Approximate values from a learned model for materials that may not exist (not calculations):

* orthorhombic La₂Mn₆Zn₁₀Te₃Pd₆ (Pmm2): ML-r²SCAN reflection dip wavelength λ_dip 496 nm